Estimated by a model fitted to DFT

I-42m Cu2ZnGeS4(001) on R-3m RbSmO2(10-14) by ML-estimated r²SCAN+rVV10 → work of separation 0.87 J/m²
I4/mmm ZrH2(101) on Pm-3m TmMg(110) by ML-estimated r²SCAN+rVV10 → work of separation 2.11 J/m²
cubic C(110)/Rb2PtS2(011) interface by ML-estimated r²SCAN+rVV10 → work of separation 0.64 J/m²
Ar(111)/Ag2SO4(001) interface by ML-estimated r²SCAN+rVV10 → work of separation 0.16 J/m²
Rh(111) coating on MoO2(−101) by ML-estimated r²SCAN+rVV10 (remark: this method has passed no lab check, and failed one on pairs that react) → work of separation 1.87 J/m²
Pd3Sn(111)/ScAlO3(110) interface by ML-estimated r²SCAN+rVV10 (remark: this method failed a lab check: work of separation) → work of separation 0.99 J/m²
ZrRh3(100)/CuAl2(211) interface by ML-estimated r²SCAN+rVV10 → work of separation 5.09 J/m²
Si3Ge(112) [diamond structure (110)]/RuSb2(110) interface by ML-estimated r²SCAN+rVV10 → work of separation 1.58 J/m²
I4/m Ga2Te5(121) on C2/c Ba2ZnO3(001) by ML-estimated r²SCAN+rVV10 → work of separation 1.16 J/m²
As(0001)/FeAl6(111) interface by ML-estimated r²SCAN+rVV10 → work of separation 0.94 J/m²
P-6m2 MoP(10-10) on P42/mnm SnO2(100) by ML-estimated r²SCAN+rVV10 (remark: this method failed a lab check: work of separation) → work of separation 1.09 J/m²
Ru2Si(100)/PtSi(100) interface by ML-estimated r²SCAN+rVV10 → work of separation 4.39 J/m²